Estimates, from a fitted model

compound | ML-estimated ΔH_f [eV/atom]
PuO4 = -2.38
CeTh2O6 = -4.05
ThRh5 = -0.40
UAl2Ga2Te4Se = -0.74
UGaO3F3 = -3.10
RhPo = -0.25
Cs2NpO4 (cesium neptunate) (I4/mmm) = -2.72
Cc Eu4Th3O12 = -3.78
PaH2 = -0.41
Th3U = -0.05
NpAg3O4 = -1.56
ThFe = -0.11
Th5Ru2 = -0.38
Cs2PuAgBr6 = -1.78
U9Si2O26 = -3.40
BaUO3 (barium uranate(IV)) = -3.54
ThTi4 = -0.02
Np3Se8 = -1.24
Sr2Sm4UMnO12 = -3.46